KPMoTe₄ in Pmm2, #25 by ML-r²SCAN+rVV10 -> cohesive energy Ec 3.25 eV per atom
KNpH2Cl8 in P-1 by ML-r²SCAN+rVV10 -> cohesive energy Ec 3.31 eV per atom
Ti₄HfC₂Bi in P6̄m2, #187 by ML-r²SCAN -> cohesive energy Ec 6.06 eV per atom
C₅H₅BBrF₄N in C2/c, #15 by ML-r²SCAN+rVV10 -> cohesive energy Ec 4.81 eV per atom
HfNSe in P3̄m1, #164 by ML-r²SCAN+rVV10 -> cohesive energy Ec 6.16 eV per atom
S₁₄H₁₄MnN₁₀ in P1̄, #2 by ML-r²SCAN+rVV10 -> cohesive energy Ec 3.44 eV per atom
SrB2C14 in P31m by ML-r²SCAN -> cohesive energy Ec 7.20 eV per atom
Ra2CaO3 in P4/n by ML-r²SCAN -> cohesive energy Ec 5.00 eV per atom
Tl₃BF₆ in R3̄, #148 by ML-r²SCAN -> cohesive energy Ec 4.18 eV per atom
Y₂HfIr₂C₃ in Amm2, #38 by ML-r²SCAN -> cohesive energy Ec 7.06 eV per atom
Zn₂Co₂Ni₃Rh₂ in P4/mmm, #123 by ML-r²SCAN -> cohesive energy Ec 4.21 eV per atom
AgZr₂F₁₁ in Ibam, #72 by ML-r²SCAN -> cohesive energy Ec 4.84 eV per atom
Mg3HgO4 in Pmn21 by ML-r²SCAN -> cohesive energy Ec 4.38 eV per atom
LiBe₄Sb₃ in Cmcm, #63 by ML-r²SCAN -> cohesive energy Ec 3.07 eV per atom
Y₃Ca₃PtCuHg in P6̄, #174 by ML-r²SCAN -> cohesive energy Ec 3.65 eV per atom
Ca₂Pb₂EuCu₃O₈ in P4/mmm, #123 by ML-r²SCAN -> cohesive energy Ec 4.70 eV per atom
Ca₂La₃Mg₂ in Cmmm, #65 by ML-r²SCAN -> cohesive energy Ec 2.75 eV per atom
Cu4TeSe5 in I4/m by ML-r²SCAN+rVV10 -> cohesive energy Ec 3.34 eV per atom
VGa₅ in I4/mcm, #140 by ML-r²SCAN -> cohesive energy Ec 3.20 eV per atom
ZnIr₃In₂ in P4/mmm, #123 by ML-r²SCAN -> cohesive energy Ec 4.74 eV per atom
Zr₁₆Ni₇AsP₇Au in R3m, #160 by ML-r²SCAN+rVV10 -> cohesive energy Ec 6.12 eV per atom
ScTa4C6 in I4/mmm by ML-r²SCAN -> cohesive energy Ec 7.87 eV per atom
SrO2 in C2/c by ML-r²SCAN+rVV10 -> cohesive energy Ec 4.72 eV per atom
Au₅AgP in P4/mmm, #123 by ML-r²SCAN -> cohesive energy Ec 3.29 eV per atom